These calculated values have been blurred a little, so none is exact

Calculations on the sulfur–scandium complex (S_O–Sc_Hf) in monoclinic hafnium(IV) oxide in P21/c, No. 14 with approximate HSE06 (remark: a level of S_O–Sc_Hf may be missing) yield an E_bind for (S_O–Sc_Hf)′ from S_O^× + Sc_Hf′ (isolated defects minus complex) of 0.47 eV.
Calculations on the antimony–antimony complex (Sb_Si–Sb_Si) in elemental silicon with approximate HSE06 yield an E_bind for (Sb_Si–Sb_Si)^•• from Sb_Si^• + Sb_Si^• (isolated defects minus complex) of -0.5 eV.
Calculations on the fluorine–vacancy complex (F_N–V_Ga) in gallium mononitride with approximate HSE06 yield an E_bind for (F_N–V_Ga)^•• from F_N^•• + V_Ga^× (isolated defects minus complex) of 1.69 eV.
With approximate HSE06, we obtain for the beryllium–germanium complex (Be_Si–Ge_Si) in 4H-carborundum an E_bind for (Be_Si–Ge_Si)^× from Be_Si^× + Ge_Si^× (isolated defects minus complex) of 0.18 eV.
With approximate HSE06, we obtain for the magnesium–vacancy complex (Mg_B–V_B) in h-boron nitride in P63/mmc, No. 194 (remark: Mg_B–v_B(-4) may not be converged; Mg_B–v_B can rearrange into a lower defect; v_B(-3) may not be converged; v_B can rearrange into a lower defect) an E_bind for (Mg_B–V_B)′′′′ from Mg_B′ + V_B′′′ (isolated defects minus complex) of 0.66 eV.
With approximate HSE06, we obtain for the gallium–magnesium complex (Ga_Al–Mg_Al) in alpha-aluminum(III) oxide an E_bind for (Ga_Al–Mg_Al)^• from Ga_Al^× + Mg_Al^• (isolated defects minus complex) of -0.17 eV.
Calculations on the nitrogen–tantalum complex (N_O–Ta_Hf) in ordered Hf0.5Zr0.5O2 in Pc, No. 7 (ordered alloy) with approximate HSE06 (remark: some electrons of N_O–Ta_Hf(-5) may be the host's own; N_O–Ta_Hf(-5) may not be converged; some electrons of Ta_Hf(-4) may be the host's own) yield an E_bind for (N_O–Ta_Hf)′′′′′ from N_O′ + Ta_Hf′′′′ (isolated defects minus complex) of -0.3 eV.
With approximate HSE06, we obtain for the gallium–phosphorus complex (Ga_Si–P_Si) in α-quartz silicon(IV) oxide in P3221, No. 154 an E_bind for Fermi level at the valence band maximum (isolated defects minus complex) of 0.33 eV.
With approximate HSE06, we obtain for B on Al's site next to a vacancy of Al in wurtzite AlN in P63mc (remark: B_Al–v_Al(+3) can rearrange into a lower defect; the host may rearrange around B_Al–v_Al(+3); B_Al–v_Al can rearrange into a lower defect; v_Al can rearrange into a lower defect) an E_bind for (B_Al–V_Al)^••• from B_Al^• + V_Al^• + h⁺ (isolated defects minus complex) of 0.21 eV.
Calculations on Li on Zn's site next to interstitial H in InGaZnO4 in P2/m (an ordered alloy) with approximate HSE06 yield an E_bind for (Li_Zn–H_i)^• from Li_Zn^× + H_i^• (isolated defects minus complex) of 0.27 eV.